Surrogate-model predictions

At the ML-estimated HSE06 level, the N–vacancy pair moving on the Si sublattice in 3C-SiC (q = 0) shows a migration barrier of 6.72 eV.
At the ML-r2SCAN level, Ta migration by the interstitial mechanism in YF3 (space group Pnma) (orthorhombic, charge +5) shows a migration barrier of 2.6 eV.
At the ML-predicted HSE06 level, Co migration by the interstitial mechanism in AlAs (space group F-43m) (zinc-blende, charge +2) shows a migration barrier of 0.75 eV.
According to ML-estimated r2SCAN, Be migration by the interstitial mechanism in GaAs (space group F-43m) (zinc-blende, charge 0) has a migration barrier of 0.83 eV.
At the surrogate HSE06 level, Ni_i migration in ordered zincblende SiGe (q = 0) shows a migration barrier of 0.49 eV.
According to estimated HSE06, the Cl–vacancy pair moving on the O sublattice in rocksalt MgO (q = +1) has a migration barrier of 4.82 eV.
At the estimated r2SCAN level, He_i migration in wurtzite AlN (q = +2) shows a migration barrier of 1.9 eV.
According to surrogate HSE06, Al migration by the vacancy mechanism in C (space group Fd-3m) (diamond-cubic, on C's site, paired with a vacancy of C, charge 0) has a migration barrier of 8.51 eV.
According to ML-predicted HSE06, Pd_i migration in zincblende ZnSe (q = 0) has a migration barrier of 0.41 eV.
According to ML-r2SCAN, Mo_i migration in zincblende InP (q = +2) has a migration barrier of 1.23 eV.
According to ML-predicted r2SCAN, the Ca–vacancy pair moving on the Cd sublattice in zincblende CdTe (q = -2) has a migration barrier of 1.24 eV.
According to estimated r2SCAN, He_i migration in fcc Ir has a migration barrier of 0.39 eV.
At the ML-predicted HSE06 level, Cr migration by the interstitial mechanism in In2O3 (space group Ia-3) (bixbyite, charge +1) shows a migration barrier of 0.85 eV.
At the ML-r2SCAN level, the P–vacancy pair moving on the O sublattice in wurtzite ZnO (q = +1) shows a migration barrier of 1.83 eV.
According to ML-r2SCAN, In migration by the vacancy mechanism in Nb (space group Im-3m) (bcc, on Nb's site, paired with a vacancy of Nb) has a migration barrier of 1.07 eV.
At the ML-HSE06 level, S_i migration in tetragonal ZrO2 (q = -2) shows a migration barrier of 1.23 eV.
At the surrogate r2SCAN level, F_i migration in tetragonal TiSrO3 (q = +1) shows a migration barrier of 1.73 eV.
At the ML-estimated r2SCAN level, Ca migration by the vacancy mechanism in Rh (space group Fm-3m) (fcc, on Rh's site, paired with a vacancy of Rh) shows a migration barrier of 1.98 eV.
At the surrogate r2SCAN level, the La–vacancy pair moving on the Co sublattice in fluorite-type CoSi2 shows a migration barrier of 2.78 eV.
At the ML-HSE06 level, the Pd–vacancy pair moving on the Ge sublattice in diamond-cubic Ge (q = 0) shows a migration barrier of 0.86 eV.
At the ML-predicted r2SCAN level, the As–vacancy pair moving on the O sublattice in α-quartz SiO2 (q = +1) shows a migration barrier of 4.05 eV.
According to ML-HSE06, Hf_i migration in zincblende ZnS (q = +1) has a migration barrier of 1.21 eV.
According to ML-estimated r2SCAN, Pd migration by the interstitial mechanism in Cu2O (space group Pn-3m) (cuprite, charge +2) has a migration barrier of 0.87 eV.
At the ML-estimated r2SCAN level, C migration by the interstitial mechanism in SnO2 (space group P42/mnm) (rutile, charge -2) shows a migration barrier of 1.58 eV.